Machine-learning estimates, not calculations

According to estimated HSE06 hybrid DFT, a pair made of Li at an interstitial site and Hf-site Fe in baddeleyite-type HfO2 has a binding energy (positive if they attract) (Fe_Hf(-2) + Li_i(+1) → Fe_Hf–Li_i(-1)) of 1.19 eV.